Machine-learning estimates, not calculations

With ML-estimated HSE06, we obtain for N on O's site next to N on O's site in monoclinic HfO2 in P21/c a binding energy (positive if they attract) (N_O(-1) + N_O(-1) → N_O–N_O(-2)) of -0.29 eV.
With surrogate HSE06, we obtain for a Si–vacancy defect pair (Si(Ga)–V(N)) in wurtzite GaN in P63mc, #186 a binding energy (positive if they attract) (Fermi level at mid-gap) of -0.93 eV.
With ML-predicted HSE06, we obtain for Na on Ga's site next to P on Zn's site in InGaZnO4 in P2/m (an ordered alloy) a binding energy (positive if they attract) (Na_Ga(-2) + P_Zn(+1) → Na_Ga–P_Zn(-1)) of 1.1 eV.
Calculations on the complex formed by a vanadium substitutional on Si and interstitial Cr in 4H-SiC with estimated HSE06 (remark: shallow levels aren't counted) yield a transition level above valence band (+1/0) of 1.69 eV.
With ML-HSE06, we obtain for Fe(i) diffusion in θ-Al2O3 in C2/m, #12 (neutral) a migration barrier of 0.14 eV.
Calculations on a Ge–Pd defect pair (Ge(Si)–Pd(Si)) in diamond cubic Si in Fd-3m, #227 with ML-predicted HSE06 yield a binding energy (positive if they attract) (Ge_Si(0) + Pd_Si(+1) → Ge_Si–Pd_Si(+1)) of 0.07 eV.
Calculations on a Cl–Fe defect pair (Cl(O)–Fe(i)) in monoclinic ZrO2 with surrogate HSE06 yield a binding energy (positive if they attract) (Fermi level at the conduction band's bottom) of 0.58 eV.
Calculations on a Fe–Mo defect pair (Fe(Al)–Mo(Al)) in wurtzite AlN in P63mc, #186 with surrogate HSE06 (remark: shallow levels aren't counted) yield a transition level above valence band (0/-1) of 3.76 eV.
Calculations on I on O's site next to Mg on Ga's site in beta-Ga2O3 in C2/m with surrogate HSE06 yield a binding energy (positive if they attract) (between neutral defects) of 4.08 eV.
With ML-HSE06, we obtain for Na(i) diffusion in zinc-blende GaP in F-43m, #216 (+1 charge state) a migration barrier of 1 eV.
With ML-HSE06, we obtain for a C–Li defect pair (C(O)–Li(i)) in low quartz (SiO2) (remark: shallow levels aren't counted) a transition level above valence band (+1/0) of 3.28 eV.
Calculations on a Be–Se defect pair (Be(C)–Se(C)) in cubic diamond (C) with ML-predicted HSE06 (remark: shallow levels aren't counted) yield a transition level above valence band (0/-1) of 4.44 eV.
Calculations on a Li–Mg defect pair (Li(Hf)–Mg(Hf)) in ordered Hf0.5Zr0.5O2 in Pc, #7 (an ordered alloy) with ML-HSE06 yield a binding energy (positive if they attract) (Li_Hf(-1) + Mg_Hf(-2) → Li_Hf–Mg_Hf(-3)) of 0.48 eV.